RbTl2HgCl5 [I4/mcm]
functional: ML-r²SCAN+rVV10
ρ_calc: 5.62 g/cc

ordered Cs0.5K0.5Al3O2N2 [P-42_1m], at a temperature of 300 K
functional: ML-r²SCAN
lattice thermal conductivity along the c axis: 2.43 W/m-K

Sr3Zn9MoRh10 [P-31m]
functional: ML-r²SCAN
V/N: 17.1 Å³/atom

MnCr2As4 [Pnma]
functional: ML-r²SCAN
current spin polarization: 65 %